# Properties predicted by machine learning for materials that may not exist (not simulated directly)

With ML-HSE06 on a learned potential's paths, we obtain for vacancy-mediated Ac self-diffusion in AcBO3 (Pnma, No. 62) (ion charge: 3, path: the easiest) a migration barrier of 2.60 eV.